Machine-learning estimates for known or invented materials (not first-principles results)

HfGeTe<sub>4</sub>(010)/monoclinic Ga<sub>2</sub>O<sub>3</sub>(100) stack / ML-r2SCAN+rVV10 with HSE06 band edges / VBM of HfGeTe<sub>4</sub> relative to Ga<sub>2</sub>O<sub>3</sub>: 3.1 eV
Sr2Sc2(Ga2O5)(GaO3)2 [C2/c], Cl on O's site / ML-DD-RSH-CAM (remark: further charges may be stable) / charge-state transition level (1+/0) referenced to the VBM: 5.9 eV